Learned estimates of DFT results for known or invented materials:

junction between Si and Ge1−xSnx (x = 0.03125) (substrate: Si0.4375Ge0.5625(001))
functional: ML-HSE06+SOC
remark: this method failed a lab check
hole barrier from the first layer into the second: -0.84 eV

junction between Si0.6875Ge0.28125Sn0.03125 and Si1−xGex (x = 0.46875) (substrate: GaAs(001))
functional: ML-HSE06+SOC
remark: this method failed a lab check
hole barrier from the first layer into the second: -0.06 eV

junction between Al0.875Ga0.125As0.1875Sb0.8125 and InAs (substrate: GaAs(110))
functional: ML-HSE06+SOC
remark: this method failed a lab check
hole barrier from the first layer into the second: 0.24 eV

junction between In0.625Al0.25Ga0.125As and Al0.9375Ga0.0625As0.5Sb0.5 (substrate: InP(001))
functional: ML-HSE06+SOC
remark: this method failed a lab check
hole barrier from the first layer into the second: -0.11 eV

junction between Al0.125Ga0.875As0.75Sb0.25 and MgS (substrate: GaAs(001))
functional: ML-HSE06+SOC
remark: this method failed a lab check
hole barrier from the first layer into the second: 2.54 eV

junction between GaAs1−xPx (x = 0.75) and AlxGa1−xAs (x = 0.4375) (substrate: GaP(001))
functional: ML-HSE06+SOC
remark: this method failed a lab check
hole barrier from the first layer into the second: -0.25 eV

junction between InxGa1−xAs (x = 0.0625) and InP (substrate: AlSb(001))
functional: ML-HSE06+SOC
remark: this method failed a lab check
hole barrier from the first layer into the second: 0.54 eV

junction between GaP1−xSbx (x = 0.25) and InxAl1−xAs (x = 0.875) (substrate: InP(001))
functional: ML-HSE06+SOC
remark: this method failed a lab check
hole barrier from the first layer into the second: 0.18 eV

junction between AlAs1−xSbx (x = 0.625) and Al0.6875Ga0.3125As0.4375Sb0.5625 (substrate: GaSb(001))
functional: ML-HSE06+SOC
remark: this method failed a lab check
hole barrier from the first layer into the second: -0.13 eV

Ge/Zn0.75Cd0.25S0.625Se0.375 on Ge(110)
functional: ML-HSE06+SOC
remark: this method failed a lab check
hole barrier from the first layer into the second: 1.82 eV

junction between GaAs1−xPx (x = 0.125) and MgS (substrate: GaAs(001))
functional: ML-HSE06+SOC
remark: this method failed a lab check
hole barrier from the first layer into the second: 2.47 eV

junction between In0.1875Ga0.8125As0.625Sb0.375 and InAs1−xSbx (x = 0.125) (substrate: AlAs0.375Sb0.625(001))
functional: ML-HSE06+SOC
remark: this method failed a lab check
hole barrier from the first layer into the second: 0.11 eV

junction between In0.5625Al0.125Ga0.3125As and Cd0.6875Mg0.3125S0.625Se0.375 (substrate: AlAs0.75Sb0.25(001))
functional: ML-HSE06+SOC
remark: this method failed a lab check
hole barrier from the first layer into the second: 1.37 eV

junction between In0.3125Ga0.6875As0.3125Sb0.6875 and In0.1875Al0.6875Ga0.125As0.375Sb0.625 (substrate: GaSb(001))
functional: ML-HSE06+SOC
remark: this method failed a lab check
hole barrier from the first layer into the second: 0.33 eV

junction between In0.125Ga0.875As0.75Sb0.25 and In0.5Ga0.5P0.75Sb0.25 (substrate: GaSb(001))
functional: ML-HSE06+SOC
remark: this method failed a lab check
hole barrier from the first layer into the second: 0.19 eV

In0.1875Al0.6875Ga0.125As0.5Sb0.5/In0.9375Ga0.0625As on Zn0.75Cd0.25Se(001)
functional: ML-HSE06+SOC
remark: this method failed a lab check
hole barrier from the first layer into the second: 0.08 eV

junction between Al0.375Ga0.625As0.875P0.125 and GaAs1−xPx (x = 0.5625) (substrate: GaP(001))
functional: ML-HSE06+SOC
remark: this method failed a lab check
hole barrier from the first layer into the second: 0.07 eV

junction between In0.1875Al0.5Ga0.3125N and AlxGa1−xN (x = 0.5) (substrate: ZnO(0001))
functional: ML-HSE06+SOC
remark: this method failed a lab check
hole barrier from the first layer into the second: 0.07 eV

junction between AlAs1−xSbx (x = 0.375) and In0.75Al0.25As0.25P0.75 (substrate: InP(110))
functional: ML-HSE06+SOC
remark: this method failed a lab check
hole barrier from the first layer into the second: 0.36 eV

junction between AlAs1−xPx (x = 0.625) and AlxGa1−xP (x = 0.9375) (substrate: GaP(001))
functional: ML-HSE06+SOC
remark: this method failed a lab check
hole barrier from the first layer into the second: 0.30 eV

junction between GaAs and In0.0625Al0.3125Ga0.625P (substrate: Si0.78125Ge0.21875(001))
functional: ML-HSE06+SOC
remark: this method failed a lab check
hole barrier from the first layer into the second: 0.76 eV

Zn0.75Cd0.25Te/In0.625Ga0.375As0.625Sb0.375 on GaSb(001)
functional: ML-HSE06+SOC
remark: this method failed a lab check
hole barrier from the first layer into the second: -0.36 eV

junction between GaAs1−xSbx (x = 0.5) and InxGa1−xAs (x = 0.4375) (substrate: InP(001))
functional: ML-HSE06+SOC
remark: this method failed a lab check
hole barrier from the first layer into the second: 0.35 eV

junction between Si and InxAl1−xP (x = 0.3125) (substrate: In0.6875Al0.3125As(110))
functional: ML-HSE06+SOC
remark: this method failed a lab check
hole barrier from the first layer into the second: 0.57 eV